Formula & Space group & System & Functional & Remark & Result \\
\hline
CdSb2 & P-3m1, trigonal & - & ML-DFT-r2SCAN & - & intrinsic resistivity at 300 K 27.5 μΩ·cm \\
LaZnSiSb & Cmcm, orthorhombic & - & ML-r2SCAN+rVV10 & - & estimated band gap 0.00 eV \\
K2Co5O10 & P-1, triclinic & (001) facet & ML-r2SCAN+U+rVV10 & - & ionization potential 3.13 eV \\
ZnCu2Hg2Mo2As4S15 & C2/c & (11-1) surface & ML-r2SCAN+rVV10 & - & ionization potential 5.42 eV \\
Cd0.0625Mg0.9375Se0.75Te0.25/HgMgSe (Hg fraction 0.3125) heterojunction grown on InP(001) & - & - & ML-HSE06 + spin-orbit coupling & this method failed a lab check & conduction band offset of Hg0.3125Mg0.6875Se with respect to Cd0.0625Mg0.9375Se0.75Te0.25 -0.94 eV \\
Ag2BeHfSe4 & I-42m, tetragonal & - & ML-r2SCAN+rVV10 & - & average LTC at 300 K excluding isotope scattering, from r2SCAN Boltzmann transport calculations 0.72 W m-1 K-1 \\
TiAl(101) deposited on BAs(110) & - & - & ML-r2SCAN+rVV10 with HSE06 band edges & - & n-type Schottky barrier height 1.36 eV \\
amorphous B49Si39Fe12 oxide & - & - & ML-r2SCAN+rVV10 & a learned potential made the glass & Young's modulus (Y) 40.5 GPa \\
SbRuGe & Pnma, orthorhombic & (201) facet & ML-r2SCAN+rVV10 & - & electron work function 4.66 eV \\
Ag16CaCd7Si8S32 & Cm, monoclinic & - & ML-r2SCANh & - & estimated band gap 2.32 eV \\
Sc4Ho4WRu6Ir & Fm-3m, cubic & (210) facet & ML-DFT-PBEsol & - & surface formation energy 2.02 J m-2 \\
GeCl10C8O12 & P-1, triclinic & - & ML-r2SCAN+U+rVV10 & - & effective mass of a hole (m*h) 12.9 m_0 \\